| Formula | Theory | Interface dipole (ID) [eV] |
|---|---|---|
| Pnma Na2S5(011) on R-3m Sr3V2O8(01-12) | ML-r2SCAN+rVV10 | 0.2 |
| rhombohedral AlF₃(01-12) on a trigonal HfSe₂(0001) substrate | ML-r2SCAN+rVV10 | -0.2 |
| P63mc AlN(10-10) on C2/c ZrMo2O8(001) | ML-r2SCAN+rVV10 | -0.7 |
| hcp Tl(0001) on a tetragonal HgCdTe₂(001) [zincblende (100)] substrate | ML-r2SCAN+rVV10 | -0.7 |
| L21 Co₂FeAl(110) on a cubic PbTiO₃(110) substrate | ML-r2SCAN+rVV10 | 1.1 |
| CsCl-type TmTl(111) on a tetragonal CuGaS₂(101) substrate | ML-r2SCAN+rVV10 | -1.6 |
| trigonal CaI₂(0001) on a zircon-type CaCrO₄(100) substrate | ML-r2SCAN+rVV10 | -0.1 |
| η′-Cu₆Sn₅(110) on an orthorhombic MoO₃(100) substrate | ML-r2SCAN+rVV10 | -2.3 |
| P4/nmm HfSiS(001) on Fm-3m Ar(100) | ML-r2SCAN+rVV10 | 0.1 |
| hexagonal LaSeF(10-10) on a monoclinic Ba₃P₁₄(011) substrate | ML-r2SCAN+rVV10 | 0.0 |
| cubic K₂O(111) on a rhombohedral CaCN₂(11-20) substrate | ML-r2SCAN+rVV10 | -1.7 |
| I-42d AgGaS2(101) on Pnnm FeAs2(001) | ML-r2SCAN+rVV10 | 0.5 |